* BiInN₂ (R3, rhombohedral): ML-DFT (r2SCAN) r2SCAN gap without the coupling 1.3 eV
* AgCdRhS3 (Cm): ML-DFT (r2SCAN) r2SCAN gap without the coupling 0.5 eV
* RbSbYb (P4/nmm, tetragonal): ML-DFT (r2SCAN) r2SCAN gap without the coupling 0.2 eV
* Br₆KSbSn (P312, trigonal): ML-DFT (r2SCAN) r2SCAN gap without the coupling 2.6 eV
* Cs₃I₈Na₃Sr (R3̄m, rhombohedral): ML-DFT (r2SCAN) r2SCAN gap without the coupling 4.4 eV
* F₆MgRbRh (P3̄1c, trigonal): ML-DFT (r2SCAN) r2SCAN gap without the coupling 2.8 eV
* F₈Mg₂Ti (C2/m, monoclinic): ML-DFT (r2SCAN) r2SCAN gap without the coupling 4.5 eV
* Bi2Au5Cl21 (P-1): ML-DFT (r2SCAN) r2SCAN gap without the coupling 1.6 eV
* C17H10ClBr3O2 (P-1): ML-DFT (r2SCAN) r2SCAN gap without the coupling 2.8 eV
* B₂Cl₃F₁₂Pb₃Sc (P2₁, monoclinic): ML-DFT (r2SCAN) r2SCAN gap without the coupling 4.7 eV
* CdCl₂H₁₀N₄Sb₈ (Pc, monoclinic): ML-DFT (r2SCAN) r2SCAN gap without the coupling 1.5 eV
* Mg₁₂N₂₀P₃SbSi₄ (P2₁2₁2₁, orthorhombic): ML-DFT (r2SCAN) r2SCAN gap without the coupling 2.9 eV
* AlSbSe₄ (C2/c, monoclinic): ML-DFT (r2SCAN) r2SCAN gap without the coupling 0.6 eV
* Sc4Al2O9 (P21/c): ML-DFT (r2SCAN) r2SCAN gap without the coupling 4.9 eV
* O₁₁P₄Sr (P2₁/c, monoclinic): ML-DFT (r2SCAN) r2SCAN gap without the coupling 6.2 eV
* Cs₂Ga₂La₂O₇ (P2₁/m, monoclinic): ML-DFT (r2SCAN) r2SCAN gap without the coupling 4.2 eV
* Cd₃Cl₂Ge (Immm, orthorhombic): ML-DFT (r2SCAN) r2SCAN gap without the coupling 0.4 eV
* BrF₃H₁₂O₄Si₁₄ (P1̄, triclinic): ML-DFT (r2SCAN) r2SCAN gap without the coupling 2.7 eV
* Li₆RbSbSe₆ (R3̄m, rhombohedral): ML-DFT (r2SCAN) r2SCAN gap without the coupling 0.6 eV
* YCoSe3 (R3c): ML-DFT (r2SCAN) r2SCAN gap without the coupling 0.3 eV
* C₅H₁₂CaBr₂O₁₁P₂ (C2/m, monoclinic): ML-DFT (r2SCAN) r2SCAN gap without the coupling 4.1 eV
* Cs6La2NdSc3Te12 (P4/nmm): ML-DFT (r2SCAN) (remark: 4f levels left out) r2SCAN gap without the coupling 1.4 eV
* Si18H4F10Nb2O (P1): ML-DFT (r2SCAN) r2SCAN gap without the coupling 1.3 eV
* CsO₈RhW₂ (P3̄m1, trigonal): ML-DFT (r2SCAN) r2SCAN gap without the coupling 2.4 eV
* Cs₂F₃Rb (Immm, orthorhombic): ML-DFT (r2SCAN) r2SCAN gap without the coupling 6.1 eV
* MgMoO4 (Cmc21): ML-DFT (r2SCAN) r2SCAN gap without the coupling 3.3 eV
* Br₅ClLa₂ (Pbca, orthorhombic): ML-DFT (r2SCAN) r2SCAN gap without the coupling 3.7 eV
* BaCaS₂ (P2₁/c, monoclinic): ML-DFT (r2SCAN) r2SCAN gap without the coupling 2.9 eV
* C₁₃H₁₀BrFO (P1̄, triclinic): ML-DFT (r2SCAN) r2SCAN gap without the coupling 3.0 eV
* BiH₃Mg₂Ra (P2₁, monoclinic): ML-DFT (r2SCAN) r2SCAN gap without the coupling 1.7 eV
* Cl₉F₃Rb₂Sr₂Y₂ (P3̄1c, trigonal): ML-DFT (r2SCAN) r2SCAN gap without the coupling 5.8 eV
* BrCuGa₂Se₃ (Cm, monoclinic): ML-DFT (r2SCAN) r2SCAN gap without the coupling 0.8 eV